Estimates from a network trained on simulations (not first-principles results):

Calculations on CuZnF5 in P21/c with ML-DFT-r2SCAN yield an effective mass of electrons of 5 m0.
Calculations on O7Sm2Sn2 in P2_1/c with ML-DFT-r2SCAN yield an effective mass of electrons of 0.4 m0.
With ML-DFT-r2SCAN, we obtain for TlNaMgO2 in C2/c an effective mass of electrons of 0.5 m0.
With ML-DFT-r2SCAN, we obtain for Br2F3ISr3 in P-1 an effective mass of electrons of 0.4 m0.
Calculations on BeCdIn4Mn2O10 in F-43m with ML-r2SCAN+U yield an effective mass of electrons of 0.27 m0.
With ML-DFT-r2SCAN, we obtain for O3RbSb in Fd-3m an effective mass of electrons of 0.3 m0.
Calculations on Ba4W3S7 in Fm-3m with ML-DFT-r2SCAN yield an effective mass of electrons of 1.0 m0.
With ML-r2SCAN+rVV10, we obtain for At4MgRb2 in I4/mmm an effective mass of electrons of 0.26 m0.